| compound | theory | remark | electron barrier [eV] |
|---|---|---|---|
| monolayer MoS$_2$ in contact with WSi$_2$ (110) | ML-r2SCAN+rVV10 with HSE06 band edges | this method failed a lab check | 0.50 |
| monolayer BiOBr on PdBi2 | ML-r2SCAN+rVV10 with HSE06 band edges | this method failed a lab check | -0.44 |
| monolayer SnO in contact with Co (0001) | ML-r2SCAN+rVV10 with HSE06 band edges | this method failed a lab check | 1.58 |
| monolayer MoSSe (S side down) on TaN(100) | ML-r2SCAN+rVV10 with HSE06 band edges | this method failed a lab check | 0.42 |